formula	symmetry	case	theory	remark	result
RbPaNi2Te3S4	P63mc	-	ML-r2SCAN+rVV10	-	K0 29.8 GPa
amorphous 71SiO2–21ZrO2–8ZnO (mol%)	-	-	ML-r2SCAN+rVV10	a learned potential made the glass	modulus of elasticity in tension 69 GPa
Hf2Cr2GeSi	Pmma	-	ML-r2SCAN	-	shear elastic modulus 91 GPa
Ca2(O2)Cl3	C2/m	-	ML-r2SCAN+rVV10	-	predicted bandgap energy 1.93 eV
monoclinic MoSnO5	C2/c	-	ML-r2SCAN	-	ion-clamped dielectric constant 3.84
amorphous 27.4Ta2O5–49.7TiO2–22.9GeO2 (mol%)	-	-	ML-r2SCAN+rVV10	a learned potential made the glass	energy of formation ΔEf -2.89 eV/atom
monolayer α-In2Se3 (tetrahedral In down) on TiN(110)	-	-	ML-r2SCAN+rVV10 with HSE06 band edges	this method failed a lab check	electron barrier height 0.26 eV
Ce20As3P9	P-6m2	-	ML-r2SCAN+rVV10	-	predicted bandgap energy 0.00 eV
Ti6MoRh5	Immm	-	ML-r2SCAN	-	predicted bandgap energy 0.00 eV
monoclinic ZrCa4N4	P2_1/c	native N interstitial (N_i)	ML-r2SCAN with HSE06 band edges	further charges may be stable	acceptor level (0/-) above Ev 1.62 eV
(112) tetragonal ZnPt3Y surface	I4mm	-	an ML model of the study of adsorption in HSE06+D4 (starting from r2SCAN's structures)	-	HSE06+D4 adsorption energy of sulfur -1.99 eV
amorphous As23Ge12Te65	-	-	ML-r2SCAN+D3	a learned potential made the glass	per-atom formation energy 0.10 eV/atom